Estimates, from a fitted model

ML-estimated ε_0:
ZnGa<sub>1.77</sub>B<sub>0.23</sub>O<sub>4</sub> (Fd-3m, cubic), 10.4
NaBaPO<sub>4</sub>, 10.4
Ba<sub>3</sub>Er<sub>2</sub>Ta<sub>2</sub>Nb<sub>2</sub>O<sub>16</sub>, 36.0
K0.003Li0.047Ti0.02Ni0.93O, 11.9
K<sub>3</sub>P<sub>2</sub>H<sub>7</sub>S<sub>12</sub>C<sub>4</sub>, 6.2
Al0.82Ga0.18N, 9.2
ErBS<sub>3</sub>O<sub>12</sub>, 6.0
CeLuNbO<sub>6</sub>, 23.5
Eu6SnO8, 17.9
AgTa0.63Nb0.37O3, 397
BaCa4Nb4O15, 46.6
ErTiSbO<sub>6</sub>, 19.1
Fe<sub>2.6</sub>Mn<sub>0.06</sub>Al<sub>0.19</sub>O<sub>4</sub>, 20.1
Pb0.71Cd0.29F2, 23.3
Sc<sub>7</sub>Ti<sub>2</sub>Nb<sub>3</sub>Fe<sub>6</sub>O<sub>28</sub>, 23.4
La<sub>2</sub>MnCoSe<sub>6</sub>, 21.6